Formula; Functional; Remark; Formation energy E_f [eV per atom]
amorphous Sn46Ga21Zn20Ti13 oxide; ML-r2SCAN+rVV10; a learned potential made the glass; -1.98
amorphous W87Ba13; ML-DFT (r2SCAN); a learned potential made the glass; 0.57
Ni₄₂Al₃₃Y₁₆Ta₉ glass (at.%); ML-DFT (r2SCAN); a learned potential made the glass; -0.38
(Nb₂O₅)₀.₆₃₉(TeO₂)₀.₁₆₈(ZnO)₀.₁₅₁(Ta₂O₅)₀.₀₄₂ glass; ML-r2SCAN+rVV10; a learned potential made the glass; -2.64
amorphous Hf32Zr28Ni25Si15 oxynitride with 70% N; ML-r2SCAN+rVV10; a learned potential made the glass; -1.89
amorphous Al49Si32Hf19 oxynitride with 24% N; ML-r2SCAN+rVV10; a learned potential made the glass; -2.72
amorphous Si80Nb13B7 oxide; ML-r2SCAN+rVV10; a learned potential made the glass; -2.93
Si₀.₇₆Y₀.₂₄O₁.₀₈₁N₀.₅₃₃ glass; ML-r2SCAN+rVV10; a learned potential made the glass; -2.50
B₂₅C₄₈N₂₇ glass (at.%, ρ = 3.457 g/cm³); ML-r2SCAN+rVV10; a learned potential made the glass; 0.07
(HfO₂)₀.₆₄(ZnO)₀.₂₈(TiO₂)₀.₀₈ glass; ML-r2SCAN+rVV10; a learned potential made the glass; -3.25
Nb₄₃Te₅₇ glass (at.%); ML-r2SCAN+rVV10; a learned potential made the glass; -0.26
H₅₀C₂₇Si₂₃ glass (ρ = 1.772 g/cm³); ML-r2SCAN+rVV10; a learned potential made the glass; -0.08
(Al₂O₃)₀.₈₉₄(TiO₂)₀.₀₇₇(P₂O₅)₀.₀₂₉ glass; ML-r2SCAN+rVV10; a learned potential made the glass; -3.20
amorphous Si89B11 at 2.199 g/cm³; ML-r2SCAN+rVV10; a learned potential made the glass; 0.32
Ge₂₁Te₃₇Se₄₂ glass (at.%); ML-r2SCAN+rVV10; a learned potential made the glass; -0.06
amorphous Al57B26Si17 oxide; ML-r2SCAN+rVV10; a learned potential made the glass; -2.97